Surrogate-model predictions

ML-r2SCAN+rVV10 run on MoO3(100)–TiN(001) interface (remark: this method failed a lab check: a work of adhesion's change between two substrates) finished: work of separation W_sep = 1.47 J/m2
ML-r2SCAN+rVV10 run on cubic Al(111) on a monoclinic InNbO4(110) substrate (remark: this method failed a lab check: work of separation) finished: work of separation W_sep = 1.53 J/m2
ML-r2SCAN+rVV10 run on hexagonal Pd2Ge(10-10) on a cubic Nb3Au(110) substrate finished: work of separation W_sep = 3.98 J/m2
ML-r2SCAN+rVV10 run on P6/mmm YCu5(11-21) on Fm-3m Ar(111) (remark: this method failed a lab check: work of separation) finished: work of separation W_sep = 0.18 J/m2